Neural-network predictions for real and hypothetical materials.

* orthorhombic Sr2YGa2MnO7 (space group Ima2): ML-r2SCAN+U elastic constant (C12) 77 GPa